ML estimates for possibly hypothetical materials.

With ML-r²SCAN+rVV10, we obtain for Y₇ScTeOs₈Se₇ (#2) a volumetric mass density of 9.6 g/cm^3.
Calculations on Sc₅Cu₆ (#65) with ML-DFT-r2SCAN yield a Pugh's ratio B/G of 3.98.
Calculations on K₂Sr₂AsP (#99) with ML-DFT-HSE06 yield a predicted fundamental gap including spin–orbit effects of 1.72 eV.
Calculations on CsKMg₂As₂ (#99) with ML-r²SCAN+rVV10 shifted to the HSE06 gap yield a long-wavelength refractive index of 2.55.
Calculations on Zr₃Cu₂Tl₂ (#65) with ML-DFT-r2SCAN yield a −Re(ε)/Im(ε) at a wavelength of 633 nm of 0.06.
Calculations on Ca₂GaOsO₆ (#14) with ML-r²SCAN shifted to the HSE06 gap yield a direct absorption onset at α = 10 μm⁻¹ of 2.88 eV.
Calculations on Pd₆AuGa (#123) with ML-DFT-r2SCAN yield a real dielectric function ε1(633 nm) of -9.3.
With ML-DFT-r2SCAN, we obtain for FeCuGa (#129) a reflectance dip wavelength of 500 nm.
With ML-r²SCAN shifted to the HSE06 gap with spin–orbit coupling, we obtain for TlAgTeBr6 (P312) a zero-frequency electronic birefringence Δn(0) of 0.030.
With ML-r²SCAN shifted to the HSE06 gap, we obtain for Rb₃Er(NbO₄)₂ (#164) an ordinary-ray index of refraction at a wavelength of 589 nm of 1.80.
With ML-r²SCAN with spin–orbit coupling, we obtain for Ca₂Sm₂Te₅ (#46) (remark: 4f levels left out) a bandgap (r2SCAN, SOC included) of 0.76 eV.
With ML-DFT-r2SCAN, we obtain for TaPt₅Al (#123) a reflectance at 550 nm of 58.6 %.
With ML-r²SCAN with spin–orbit coupling, we obtain for Rb10Ti2Ge2Br4O11 (I4/mmm) a valence-band spin-splitting energy of 0.00 meV.
Calculations on Fe₃Ga₂Al₆ (#2) with ML-DFT-r2SCAN yield a max. atomic moment of 1.63 μB.
With ML-r²SCAN+U and HSE06, we obtain for SrLaMnSnO₆ (#1) an infrared intensity sum of 8598 km/mol.
With ML-r²SCAN+U, we obtain for Co₂CrGe₃(PO₄)₆ (#146) a single-crystal elastic constant C12 of 93 GPa.